formula & space group & method & remark & result \\
\hline
monoclinic V$_{6}$NiGe$_{11}$ & P2 & ML-r2SCAN & - & compression modulus 137 GPa \\
monoclinic YTi$_{2}$O$_{5}$ & C2/c & ML-HSE06 & - & high-frequency dielectric constant 5.31 \\
monoclinic C$_{18}$H$_{8}$O$_{2}$S$_{2}$ & P2$_{1}$/c & ML-r2SCAN & - & conduction-band effective mass 4.3 mₑ \\
amorphous SiO$_{2}$-Al$_{2}$O$_{3}$-Ta$_{2}$O$_{5}$ (15.3 mol% Al$_{2}$O$_{3}$ and 12.1 mol% Ta$_{2}$O$_{5}$, balance SiO$_{2}$) & - & ML-r2SCAN & a learned potential made the glass & formation energy -2.95 eV atom⁻¹ \\